amorphous (PbO)₀.₄₁₉(HfO₂)₀.₄₁₉(Ta₂O₅)₀.₁₁(Nb₂O₅)₀.₀₅₂; ML-r2SCAN with HSE06's shift (remark: a learned potential made the glass; this method failed a lab check); estimated Tauc gap 3.8 eV
Sr₀.₅Pb₀.₅Hf₀.₂₅Ti₀.₇₅O₃/KNbO₃ heterojunction, strained to Ba₀.₅Ca₀.₅Hf₀.₇₅Ge₀.₂₅O₃ (001); an ML model of a dielectric-dependent hybrid + SOC (remark: this method failed a lab check); hole barrier from the first layer into the second 0.7 eV
monoclinic Sr₄ZnCo₂H₁₄ [Pc]; ML-r2SCAN; electron effective mass 1.7 m_e
rhombohedral ZnCeN₂ [R3̄m]; ML-r2SCAN+rVV10; bulk modulus 147 GPa
amorphous AlO₁.₃₂₇N₀.₁₁₅; ML-r2SCAN with HSE06's shift (remark: a learned potential made the glass; this method failed a lab check); estimated Tauc gap 5.1 eV
OsO2 on Ge(001); ML-r2SCAN with HSE06 band edges (remark: this method failed a lab check); electron barrier 0.5 eV
orthorhombic RbRhF₅ [Imma]; ML-r2SCAN and PBEsol+U; static dielectric constant 5.5
amorphous (SiO₂)₀.₅₆₁(Na₂O)₀.₂₃₇(Al₂O₃)₀.₂₀₁; ML-r2SCAN+rVV10 (remark: a learned potential made the glass); Young's modulus 63 GPa
amorphous Mg₀.₅₅B₀.₄₅O₀.₇₇₄N₀.₃₀₁; ML-r2SCAN with HSE06's shift (remark: a learned potential made the glass; this method failed a lab check); estimated Tauc gap 5.0 eV
crystalline W₃Ru/a-HfSiO₄ stack; ML-r2SCAN (remark: a learned potential made the glass; this method failed a lab check); effective work function 4.5 eV
orthorhombic LaRh₃Sb [Cmcm]; ML-r2SCAN; estimated band gap 0.0 eV
Ag₃Sb/BAs(001) metal-semiconductor junction; ML-r2SCAN; interface energy 0.6 J/m²